Machine-learning estimates for known or invented materials:

ML-r2SCAN+rVV10 run on Ba2CeN2 (barium cerium nitride) (space group C2/m, no. 12) finished: energy of formation = -0.95 eV/atom
ML-r2SCAN run on Ba-Au-Pd-Al compound Ba2Au3Pd4Al (space group P-4m2, no. 115) finished: energy of formation = -0.61 eV/atom
ML-r2SCAN run on Bi2MgO6 (bismuth magnesium oxide) (space group P-31m, no. 162) finished: energy of formation = -1.29 eV/atom
ML-r2SCAN run on Y3Cu3As4P2 (space group I4/mmm, no. 139) finished: energy of formation = -0.90 eV/atom
ML-r2SCAN run on Sr2RhIrN2 (strontium rhodium iridium nitride) (space group Pmmm, no. 47) finished: energy of formation = -0.69 eV/atom
ML-HSE06 run on ordered Ba1.75Sr0.25AsVO6 (space group I-42m, no. 121) finished: energy of formation = -2.48 eV/atom
ML-r2SCAN+rVV10 run on MgHg2As2 (magnesium mercury arsenide) (space group P-3m1, no. 164) finished: energy of formation = -0.11 eV/atom
ML-r2SCAN run on Pd-Au-Sn compound Pd5AuSn3 (space group P63/mcm, no. 193) finished: energy of formation = -0.43 eV/atom
ML-r2SCAN run on CaMg6Al5Fe2Ir8 (space group Cmmm, no. 65) finished: energy of formation = -0.60 eV/atom
ML-r2SCAN run on ErCo2Ge2 (erbium cobalt germanide) (space group I4/mmm, no. 139) finished: energy of formation = -0.55 eV/atom
ML-r2SCAN run on Ta3Bi3BIr4Pt4 (space group Immm, no. 71) finished: energy of formation = -0.44 eV/atom
ML-r2SCAN+rVV10 run on WMo2N6 (tungsten molybdenum nitride) (space group Cmcm, no. 63) finished: energy of formation = -0.35 eV/atom
ML-r2SCAN run on Y4Sn2C (yttrium tin carbide) (space group I4/mmm, no. 139) finished: energy of formation = -0.84 eV/atom
ML-r2SCAN run on Y6MgFe2Pd3Ru6 (space group Cmmm, no. 65) finished: energy of formation = -0.42 eV/atom
ML-r2SCAN run on Cs2NiH4 (cesium nickel hydride) (space group Fddd, no. 70) finished: energy of formation = -0.24 eV/atom
ML-r2SCAN+rVV10 run on CsAuS3 (cesium gold sulfide) (space group C2/c, no. 15) finished: energy of formation = -0.56 eV/atom
ML-r2SCAN run on Sr2Pd6LaGe (strontium palladium lanthanum germanide) (space group C2/m, no. 12) finished: energy of formation = -0.70 eV/atom
ML-HSE06+D3 run on Sr2Bi2TeSe4 (space group P-3m1) finished: energy of formation = -1.19 eV/atom
ML-HSEsol run on GdAg15Al7[BO3(OLi)](BO4)7 (space group P1) finished: energy of formation = -1.89 eV/atom
ML-r2SCAN run on CsSn2O4 (cesium tin oxide) (space group Pmmn, no. 59) finished: energy of formation = -1.74 eV/atom
ML-r2SCAN run on Ba-In-Bi compound Ba3In9Bi2 (space group Immm, no. 71) finished: energy of formation = -0.46 eV/atom
ML-r2SCAN run on Ga2Si2Ni29W3 (space group C2, no. 5) finished: energy of formation = -0.15 eV/atom
ML-r2SCAN+U run on Ni2IrO4 (nickel iridium oxide) (space group Pnma, no. 62) finished: energy of formation = -1.02 eV/atom
ML-r2SCAN run on Ni7VS16 (nickel vanadium sulfide) (space group R-3, no. 148) finished: energy of formation = -0.48 eV/atom